Approximate values from a learned model for materials that may not exist.

[ML-r²SCAN+rVV10 with HSE06 band edges] monolayer MoSi2N4 on Sn(100) (remark: this method failed a lab check): ΦBn = 0.44 eV
[ML-DFT-r2SCAN] InGaP2 (110) covered by SrVO3: specific interface energy γi = -0.12 J/m²